formula	symmetry	case	method	vacuum work function [eV]
BaCaZn2Ge2	P-4m2	(210) surface	ML-r2SCAN	3.18
yttrium gold silicide YAuSi	Pmmm, #47	(102) face	ML-r2SCAN	3.70